Rough figures, taken from calculations and perturbed at random.

Turning to Se_Si-Au_Si in c-silicon, the approximate HSE06 binding energy of the complex for neutral pair from neutral constituents (> 0 is attractive) amounts to about 1.84 eV.
Property: segregation energy from bulk AlAs; system: Sn in place of Al or Ga at the interface of AlAs on GaAs(001) (1.56×10¹⁴ per cm²); approximate HSE06 value: 0.05 eV.
The migration barrier for 3D diffusion obtained with approximate r2SCAN for magnesium diffusing interstitially in Al2O3 (alumina) (R-3c, corundum, doubly positive) is about 3.1 eV.
Q: What is the approximate HSE06 binding energy of the complex for neutral pair from neutral constituents (> 0 is attractive) for H_i-Mg_Ga in zinc-blende gallium arsenide (F-43m)? A: about 1.98 eV.
For In on Ga's site next to Zn on Ga's site in beta-Ga2O3 (C2/m), the approximate PBE0 (+/0) level relative to the valence band maximum is 1.45 eV.
The valence band step from GaAs to Al0.25Ga0.75As that approximate r2SCAN assigns to the Al0.25Ga0.75As/GaAs(001) interface is about -0.2 eV.
Q: What is the approximate r2SCAN ΔE_seg (bulk Ge → interface) for aluminum occupying Ge or Si lattice sites at the interface of germanium on (001)-oriented silicon (incorporated dose: 1.69x10^14 at/cm2)? A: about 0.15 eV.
If approximate HSE06 is used for Ca_Hf-Al_Hf in monoclinic hafnium oxide (P2_1/c) (remark: the host may rearrange around Al_Hf–Ca_Hf(-1)), the resulting metastable (-/2-) level's depth below the conduction band minimum is about 3.8 eV.
As for interstitial F at the Ge/Si(110) interface (incorporated dose: 0.8x10^14 at/cm2), the ΔE_seg (bulk Si → interface) with approximate r2SCAN comes out at about -0.05 eV.
For the ErBi/InAs(100) interface (remark: this method failed its lab check; 4f levels left out), approximate r2SCAN with HSE06 band edges gives the Schottky barrier to the conduction band as about -0.8 eV.
This section concerns the Al0.8125In0.1875P/GaP0.5625As0.4375 interface (substrate: GaAs0.6875P0.3125(110)), whose valence band step from GaAs0.4375P0.5625 to In0.1875Al0.8125P in approximate HSE06+SOC is about -0.46 eV.
The valence band step from Ba2ZnBi2 to PbTe obtained with approximate r2SCAN+rVV10 with HSE06 band edges for Fm-3m PbTe(100) on Ibam Ba2ZnBi2(010) is about -1.03 eV.
